A neutral Sb vacancy in NaSbF6 in Ia-3 (Sb-rich) was studied in ML-r²SCAN, where its defect formation energy equals 14.9 eV.

Within ML-r2SCAN+rVV10, amorphous SiYLaHfON (14.4 at.% Si, 9.7 at.% Y, 7.8 at.% La, 7 at.% Hf, 45.2 at.% O and 15.9 at.% N) (remark: a learned potential made the glass) is found to have a density of 5.5 g/cm³.

tetragonal YZr2Pd2AuSb4 in I-42d, tetragonal was studied in ML-r²SCAN, where its shear modulus equals 45 GPa.

Within ML-r2SCAN+rVV10, the monoclinic C4H4ILiO5(11-1) surface in P21/c, monoclinic is found to have a surface energy of 0.2 J/m².

Within ML-r²SCAN, the (112) face of tetragonal Mg4PtAu intermetallic in P4/mmm, tetragonal is found to have an adsorption energy of H by r2SCAN of -0.4 eV.

Li2PrAlO4 in I-42m was studied in ML-r²SCAN, where its electronic permittivity equals 3.5.

A substitutional F impurity at the S site in trigonal TlAu3S2 (thallium gold sulfide) in P-3m1, trigonal was studied in ML-DD-RSH-CAM (remark: further charges may be stable), where its transition level above valence band (+1/0) equals 1.2 eV.

Within ML-r2SCAN+rVV10, monolayer WSi2N4 on Td-WTe2 is found to have a unrelaxed work of separation of 0.3 J/m².

trigonal BiAlTeO6 in P-31c, trigonal (temperature: 300 K) was studied in ML-r²SCAN, where its isotopically pure lattice thermal conductivity equals 6 W/(m K).

amorphous silicon scandium oxide (Sc/(Si+Sc) = 0.4) was studied in ML-r²SCAN (remark: a learned potential made the glass), where its formation energy equals -3.2 eV/atom.

amorphous Se-Ge-S (25 at.% Ge and 21 at.% S, balance Se) was studied in ML-r2SCAN+rVV10 (remark: a learned potential made the glass), where its density equals 3.7 g/cm³.

LaZn5 on SiGe(110) was studied in ML-r2SCAN with HSE06 band edges (remark: this method failed a lab check), where its electron barrier equals 0.6 eV.

Within ML-DD-RSH-CAM, a substitutional Ba impurity at the Rb site in orthorhombic Rb2AgNbS4 (rubidium silver niobium sulfide) in Fddd, orthorhombic (remark: further charges may be stable) is found to have a transition level above valence band (+1/0) of 3.1 eV.

Within ML-r²SCAN, the monoclinic Hf3Se2S4(001) surface in C2/m, monoclinic is found to have an ionization potential of 6.4 eV.

The (111) face of orthorhombic SmMoRu2 intermetallic in Fmmm, orthorhombic was studied in ML-RPBE, where its adsorption energy of CO by RPBE equals -2.2 eV.

Within ML-r²SCAN, amorphous Ge48Ta44La8 oxide (remark: a learned potential made the glass) is found to have a formation energy of -2.6 eV/atom.